Surrogate-model predictions (not simulated directly)

ZnGa4Te3 (P2/c, monoclinic), neutral vacant Ga site (VGa), gallium chemical potential at its upper limit by ML-r2SCAN+rVV10 -> E_form -0.07 eV
CrCoNi3 (P21/m), neutral Ni vacancy, Ni-rich by ML-r²SCAN -> E_form 1.54 eV
SrAgGa3 (I4mm, tetragonal), neutral vacant Sr site (VSr), strontium chemical potential at its upper limit by ML-r²SCAN -> E_form 3.52 eV
Ca2CoSi2O7 (P-421m, tetragonal), neutral vacant Ca site (VCa), calcium chemical potential at its upper limit by ML-r2SCAN+U -> E_form 8.19 eV
K2SiSeO2 (Imm2, orthorhombic), neutral vacant K site (VK), potassium chemical potential at its upper limit by ML-r2SCAN+rVV10 -> E_form 3.81 eV
K6Am3Sb12BrO37 (C2/c), neutral O vacancy, O-rich by ML-r²SCAN -> E_form 2.46 eV
Zr6Ba2Mg (C2/m), neutral Mg vacancy, Mg-rich by ML-r2SCAN+rVV10 -> E_form 1.49 eV
Pd5Pt2Au5 (C2/m, monoclinic), neutral vacant Au site (VAu), gold chemical potential at its upper limit by ML-r²SCAN -> E_form 0.99 eV
Cu3ClSe4 (I-42m, tetragonal), neutral vacant Se site (VSe), selenium chemical potential at its upper limit by ML-r²SCAN -> E_form 0.76 eV
Cs2BaFe2Te8S3 (P-1), neutral Te vacancy, Te-rich by ML-r2SCAN+rVV10 -> E_form 0.53 eV
CaPd2In (Pna21), neutral In vacancy, In-rich by ML-r2SCAN+rVV10 -> E_form 2.28 eV
NaSi6N4 (P1), neutral Si vacancy, Si-rich by ML-r²SCAN -> E_form 2.13 eV